Q: What does ML-DFT (r2SCAN) give for InSi on amorphous ZrO2 with 7 O/nm² between them (remark: a learned potential made the glass; this method failed a lab check)?
A: The effective work function is 4.21 eV.

Task: estimate the ML-DFT (r2SCAN) result for crystalline MgMo in contact with a-Al2O3, interfacial oxygen 4.5 nm⁻² (remark: a learned potential made the glass; this method failed a lab check).
Answer: effective work function 3.46 eV

Task: estimate the ML-DFT (r2SCAN) result for WBi on amorphous ZrO2 (remark: a learned potential made the glass; this method failed a lab check).
Answer: effective work function 4.28 eV

Task: estimate the ML-DFT (r2SCAN) result for ZrBe in contact with a-HfSiO4 (remark: a learned potential made the glass; this method failed a lab check).
Answer: effective work function 3.89 eV